Estimates from a network trained on simulations for real and hypothetical materials

Calculations on Hf1 P1 Te1 (P6_3/mmc, hexagonal) with ML-r²SCAN yield a B_0 of 50 GPa.

Calculations on ZnCuNO5F4 (P-1) with ML-r²SCAN+rVV10 yield a B_0 of 30 GPa.

Calculations on Ta11W5 (Pm) with ML-r²SCAN+rVV10 yield a B_0 of 239 GPa.

With ML-r²SCAN+rVV10, we obtain for In3 O6 Sc1 (P2_1/m, monoclinic) a B_0 of 174 GPa.

With ML-r²SCAN, we obtain for Pr3LuPa4Se12O4 (Cc) a B_0 of 80 GPa.

With ML-r²SCAN, we obtain for Mn1 Pr1 Zr1 (P4/nmm, tetragonal) a B_0 of 50 GPa.

Calculations on Co1 Ge2 Ni1 P2 (P-3m1, trigonal) with ML-r²SCAN yield a B_0 of 133 GPa.

With ML-r²SCAN, we obtain for Ge1 Ni2 Zr1 (Fm-3m, cubic) a B_0 of 174 GPa.

Calculations on Mn4 Si4 Ti3 (Immm, orthorhombic) with ML-r²SCAN yield a B_0 of 127 GPa.

With ML-r²SCAN, we obtain for RbCe15Sc12Ge9Se18 (P-31m) a B_0 of 61 GPa.

With ML-r²SCAN, we obtain for Au1 Ir1 O4 (C2/m, monoclinic) a B_0 of 105 GPa.

Calculations on Ba12ZnPdRhAu (P-31c) with ML-r²SCAN yield a B_0 of 12 GPa.

With ML-r²SCAN, we obtain for In4 Rh3 Ru1 (P4/mmm, tetragonal) a B_0 of 177 GPa.

With ML-GGA-PBEsol, we obtain for C1 Tl1 V1 Zr1 (P-3m1, trigonal) a B_0 of 140 GPa.

Calculations on Gd3 Ge4 O14 Y1 (R-3m, rhombohedral) with ML-r²SCAN yield a B_0 of 209 GPa.

Calculations on Co1 Cr2 Ir3 Se1 Si2 (P-4m2, tetragonal) with ML-r²SCAN yield a B_0 of 160 GPa.

With ML-r²SCAN+rVV10, we obtain for Al1 Cu1 Ge2 N4 (Pc, monoclinic) a B_0 of 205 GPa.

Calculations on Ge1 Zr3 (P4_2/n, tetragonal) with ML-r²SCAN+rVV10 yield a B_0 of 120 GPa.

Calculations on Ca1 Sc2 (P4/nmm, tetragonal) with ML-r²SCAN yield a B_0 of 34 GPa.

Calculations on Cr1 In12 O20 (I23, cubic) with ML-r²SCAN+rVV10 yield a B_0 of 159 GPa.

Calculations on F6 K1 Li2 Sm1 (Fm-3m, cubic) with ML-r²SCAN yield a B_0 of 59 GPa.

Calculations on Bi2 Eu18 O36 Sb1 (Pm, monoclinic) with ML-r²SCAN yield a B_0 of 135 GPa.

With ML-r²SCAN, we obtain for Ca10 In1 Nb5 O24 (P1, triclinic) a B_0 of 135 GPa.

Calculations on C2 Mn1 Pa1 (P4/nmm, tetragonal) with ML-r²SCAN yield a B_0 of 208 GPa.